As4Fe [Cc], point defect V_As by ML-r2SCAN with HSE06 band edges (remark: further charges may be stable) => (0/-) charge transition level above the VBM 0.71 eV
Au2Ga2LaLiMg2Te8 [I-42m], point defect V_Ga by ML-HSE06 hybrid DFT (remark: further charges may be stable) => (0/-) charge transition level above the VBM 0.34 eV
ordered Mg0.5Cd0.5Se [Pmc2_1], point defect Li_Cd by ML-r2SCAN+rVV10 with HSE06 band edges (remark: further charges may be stable) => (0/-) charge transition level above the VBM 0.57 eV
As2S3 [P21/c], O on As's site by ML-HSE06 hybrid DFT (remark: further charges may be stable) => (0/-) charge transition level above the VBM 1.30 eV
ordered WSe0.5S1.5 [Pm], point defect N_Se by ML-r2SCAN+rVV10 with HSE06 band edges (remark: further charges may be stable) => (0/-) charge transition level above the VBM 0.12 eV
ClHf2O5Y [P2_1/c], point defect Cl_Hf by ML-HSE06 hybrid DFT (remark: further charges may be stable) => (0/-) charge transition level above the VBM 1.99 eV
AlLa3O9Sc2 [P-1], point defect V_O by ML-HSE06 hybrid DFT (remark: further charges may be stable) => (0/-) charge transition level above the VBM 5.36 eV
Cd2Mg2SeTe3 [C2], point defect Al_Mg by ML-HSE06 hybrid DFT (remark: further charges may be stable) => (0/-) charge transition level above the VBM 2.43 eV
La6PuO12 [R-3], O vacancy by ML-HSE06 hybrid DFT (remark: further charges may be stable) => (0/-) charge transition level above the VBM 2.75 eV
As3PSn2Zn2 [C2], point defect Al_Sn by ML-r2SCAN with HSE06 band edges (remark: further charges may be stable) => (0/-) charge transition level above the VBM 0.01 eV
ordered Ga0.5Al1.5O3 [R-3], point defect H_O by ML-r2SCAN with HSE06 band edges (remark: further charges may be stable) => (0/-) charge transition level above the VBM 5.69 eV
CaGa2As2 [R-3m], interstitial H by ML-HSE06 hybrid DFT (remark: further charges may be stable) => (0/-) charge transition level above the VBM 0.00 eV
Ba3N8O6P6 [P-3], point defect Ge_N by ML-r2SCAN with HSE06 band edges (remark: further charges may be stable) => (0/-) charge transition level above the VBM 2.83 eV
GeMg2P4Si [I-4], point defect V_Mg by ML-HSE06 hybrid DFT (remark: further charges may be stable) => (0/-) charge transition level above the VBM 0.72 eV
NaSrSiO3(OH) [P21], H vacancy by ML-DD-RSH-CAM (remark: further charges may be stable) => (0/-) charge transition level above the VBM 3.09 eV
GaS (gallium(II) sulfide) [P6_3/mmc], point defect V_S by ML-DD-RSH-CAM (remark: further charges may be stable) => (0/-) charge transition level above the VBM 2.08 eV
BaNb2O6 (barium metaniobate) [Pbam], point defect Fe_Nb by ML-r2SCAN with HSE06 band edges (remark: further charges may be stable) => (0/-) charge transition level above the VBM 1.47 eV
As2BRb3 [C2/c], point defect O_As by ML-r2SCAN+rVV10 with HSE06 band edges (remark: further charges may be stable) => (0/-) charge transition level above the VBM 2.06 eV
Ag2Ga2SSe3 [C2], point defect V_S by ML-HSE06 hybrid DFT (remark: further charges may be stable) => (0/-) charge transition level above the VBM 1.41 eV
MnGa2S4 [I-4], Mn on S's site by ML-DD-RSH-CAM (remark: further charges may be stable) => (0/-) charge transition level above the VBM 3.10 eV
CaIn4Te7 [Pmn2_1], point defect In_Ca by ML-DD-RSH-CAM (remark: further charges may be stable) => (0/-) charge transition level above the VBM 1.17 eV
RbGaHfO4 [Pna21], Mn on Ga's site by ML-r2SCAN with HSE06 band edges (remark: further charges may be stable) => (0/-) charge transition level above the VBM 3.60 eV
BLaO5Si [P3_1], point defect Ge_B by ML-HSE06 hybrid DFT (remark: further charges may be stable) => (0/-) charge transition level above the VBM 3.92 eV
Br4I2K2Tc [Cmmm], point defect O_Br by ML-r2SCAN+rVV10 with HSE06 band edges (remark: further charges may be stable) => (0/-) charge transition level above the VBM 1.13 eV